Estimates, from a fitted model

# ML-estimated band gap [eV]; ML-estimated melting temperature [K]
AsCs3Se3: 2.38, 883
HoKTe2: 2.36, 1595
Li2S4SiZn [No. 31]: 4.00, 1262
GaMo2NaO8: 4.00, 1148
Gd5S7 [No. 12]: 2.39, 2000
In0.8Ga0.2N: 1.26, 1692
La2MnO6Zn: 2.03, 1887
O8SeSrV2: 2.44, 1126